Machine-learning estimates, not calculations

{"formula": "monoclinic HfO2", "case": "O(i)-Te(O)", "xc": "surrogate HSE06", "binding energy (positive if they attract) (Te_O(+2) + O_i(0) → Te_O–O_i(+2)) [eV]": 3.03}
{"formula": "c-Si", "case": "C(Si)-Be(Si)", "xc": "estimated HSE06", "binding energy (positive if they attract) (between neutral defects) [eV]": 0.15}
{"formula": "4H-SiC", "sg": "P6_3mc", "case": "V(C)-In(Si)", "xc": "estimated HSE06", "binding energy (positive if they attract) (between neutral defects) [eV]": 3.74}
{"formula": "alpha-quartz SiO2", "case": "Re(Si)-As(Si)", "xc": "ML-HSE06", "binding energy (positive if they attract) (Fermi level at mid-gap) [eV]": 0.9}
{"formula": "alpha-Al2O3", "sg": "R-3c", "case": "interstitial Be next to interstitial K", "xc": "ML-HSE06", "binding energy (positive if they attract) (Be_i(0) + K_i(-1) → Be_i–K_i(-1)) [eV]": 0.86}
{"formula": "Si2N2O", "sg": "Cmc2_1", "case": "Na(i)-Mg(Si)", "xc": "estimated HSE06", "binding energy (positive if they attract) (Fermi level at the conduction band's bottom) [eV]": -0.31}
{"formula": "wurtzite ZnO", "sg": "P63mc", "case": "I on O's site next to Sc on Zn's site", "xc": "ML-predicted HSE06", "binding energy (positive if they attract) (I_O(+1) + Sc_Zn(+1) → I_O–Sc_Zn(+2)) [eV]": -0.56}
{"formula": "rhombohedral perovskite LaAlO3", "case": "Mo(La)-Mg(Al)", "xc": "surrogate HSE06", "binding energy (positive if they attract) (Fermi level at mid-gap) [eV]": 0.39}
{"formula": "bixbyite In2O3", "case": "Mg(In)-Ba(In)", "xc": "ML-HSE06", "binding energy (positive if they attract) (Ba_In(+1) + Mg_In(0) → Ba_In–Mg_In(+1)) [eV]": 1.29}
{"formula": "ordered Hf0.5Zr0.5O2", "sg": "Pc", "case": "N(i)-Ta(Zr), ordered alloy structure", "xc": "surrogate HSE06", "binding energy (positive if they attract) (Ta_Zr(+1) + N_i(+2) → Ta_Zr–N_i(+3)) [eV]": -0.21}
{"formula": "wurtzite GaN", "sg": "P6_3mc", "case": "Ga(i)-F(N)", "xc": "estimated HSE06", "binding energy (positive if they attract) (F_N(0) + Ga_i(+1) → F_N–Ga_i(+1)) [eV]": 1.75}
{"formula": "cubic GaAs", "case": "O(As)-Al(Ga)", "xc": "ML-HSE06", "binding energy (positive if they attract) (Al_Ga(0) + O_As(+1) → Al_Ga–O_As(+1)) [eV]": 0.4}